Estimates, from a fitted model

# ML-estimated bandgap [electron volts]; ML-estimated room-temperature thermal conductivity [W/(m K)]; ML-estimated modulus of elasticity [GPa]
Fe2BAs3P2O17 = 3.16, 4.1, 97
Mg0.4Mn0.6SiP2 = 1.52, 6.5, 98
Eu0.3Gd11.7SiO20 [I23] = 5.73, 2.2, 155
Sn0.08Hf0.92Ti2S6 = 0.85, 3.7, 65
Sr0.99Ba0.01HI [P4/nmm] = 4.42, 1.4, 36.0
Ag6PSe5Cl = 1.59, 0.23, 28.7
Ca3WO4.8S1.2 = 2.61, 2.1, 110
In0.85Ga0.15P = 1.56, 14, 90
Gd0.6Y0.4VO4 = 3.63, 6.9, 127
Pb2.9Ta0.1P2S8 = 2.31, 0.71, 33.5
LiKV2O6 = 2.91, 2.0, 41.6
BaSc2Te4 [P4/nbm] = 1.01, 1.1, 55
K4SrZn2Si6S17 = 3.98, 1.0, 36.6
Rb2MgSnGe3Se9 = 1.96, 0.55, 29.5
Tb2Hf3TeO8 = 2.59, 2.1, 169
Ba2SrMoO6 = 2.84, 1.5, 107